Machine-learning estimates, not calculations

[estimated r2SCAN+rVV10] P4/mmm MnPd(110) grown on R-3m RbHoS2(0001) (remark: this method failed a lab check: work of separation): separation work = 0.35 J m⁻²
[estimated r2SCAN+rVV10] Fm-3m HfN(100) grown on Fm-3m ThN(100): separation work = 1.54 J m⁻²
[estimated r2SCAN+rVV10] P4/mmm BaNb4O6(100) on Pm-3m HoMg(100): separation work = 2.89 J m⁻²
[estimated r2SCAN+rVV10] P63/mmc AuSn(0001) grown on R-3m B6P(10-11) (remark: this method failed a lab check: work of separation): separation work = 2.44 J m⁻²
[estimated r2SCAN+rVV10] Fm-3m Cu(110) grown on Fm-3m Ir(100): separation work = 4.19 J m⁻²
[estimated r2SCAN+rVV10] Pm-3m LaPd3(110) grown on Immm RbO(001) (remark: this method failed a lab check: work of separation): separation work = 0.57 J m⁻²
[estimated r2SCAN+rVV10] Fm-3m BaF2(111) grown on F-43m ZnS(111)B: separation work = 0.54 J m⁻²
[estimated r2SCAN+rVV10] I4/mmm In(001) grown on P-6m2 NbN(10-12): separation work = 2.63 J m⁻²
[estimated r2SCAN+rVV10] Cmcm CrB(010) grown on R-3c InF3(11-20) (remark: this method failed a lab check: work of separation): separation work = 1.82 J m⁻²
[estimated r2SCAN+rVV10] P42/mnm IrO2(110) grown on I4/mcm Mo2B(101): separation work = 3.88 J m⁻²
[estimated r2SCAN+rVV10] Fd-3m LuIr2(111) on P4/mbm RbAlF4(100) (remark: this method failed a lab check: work of separation): separation work = 0.94 J m⁻²
[estimated r2SCAN+rVV10] Pna21 BiInO3(010) grown on R3m GeTe(11-20): separation work = 0.61 J m⁻²
[estimated r2SCAN+rVV10] C2/m Nb6C5(11-1) grown on Pm-3m LuMg(111): separation work = 3.64 J m⁻²
[estimated r2SCAN+rVV10] I-43d Y2C3(110) grown on Fm-3m YN(100) (remark: this method failed a lab check: work of separation): separation work = 1.67 J m⁻²
[estimated r2SCAN+rVV10] shcherbinaite-structured V2O5(001)–Ba(110) interface (remark: this method failed a lab check: a work of adhesion's change between two substrates): ideal work of separation (W_sep) = 2.81 J m⁻²
[estimated r2SCAN+rVV10] Immm K2PtS2(001) grown on P42/nmc ZrO2(100): separation work = 0.54 J m⁻²
[estimated r2SCAN+rVV10] Fm-3m Xe(111) on Pm-3m K3OI(110): separation work = 0.15 J m⁻²
[estimated r2SCAN+rVV10] P63/mcm Zr5Ge3(10-10) on I4/m Nb5Se4(100): separation work = 1.6 J m⁻²
[estimated r2SCAN+rVV10] P6222 TaGe2(10-10) grown on F-43m CdS(110) (remark: this method failed a lab check: work of separation): separation work = 1.34 J m⁻²
[estimated r2SCAN+rVV10] I41/amd Sn(110) grown on P63/mmc Ti(10-10): separation work = 3.11 J m⁻²
[estimated r2SCAN+rVV10] P21/c Ca3WO6(10-1) grown on Fd-3m Mg2GeO4(110): separation work = 2.95 J m⁻²
[estimated r2SCAN+rVV10] Fm-3m CsH(100) on F-43m NdPdBi(100): separation work = 0.66 J m⁻²
[estimated r2SCAN+rVV10] Pm-3m NbRh3(100) grown on R-3 Pd20Te7(01-12): separation work = 4 J m⁻²
[estimated r2SCAN+rVV10] TiO2-terminated cubic perovskite-structured BaTiO3(001)–Cu(111) interface (remark: this method failed a lab check: a work of adhesion's change between two substrates): ideal work of separation (W_sep) = 1.17 J m⁻²